Values estimated by a neural network

When amorphous SiO2/HfO2 with a mixed-oxide dipole layer (50% Ra, 50% Ta) is calculated with ML-r²SCAN (remark: a learned potential made the glass; this method failed a lab check; the HfO2 is largely crystalline), the shift in threshold voltage is -0.754 V. When Hf5Ge3 on 6H-SiC (0001) is calculated with ML-r²SCAN with HSE06 band edges (remark: this method failed a lab check), the n-type barrier height is 0.73 eV. We ran ML-DD-r²SCANH with spin-orbit coupling on Ba2P7Br (P213) and found that its estimated electronic band gap is 3.07 eV. We ran ML-r²SCAN+rVV10 with HSE06 band edges on Rh(001) on SrF2(110) (fluorite structure) and found that its n-type barrier height is 4.15 eV.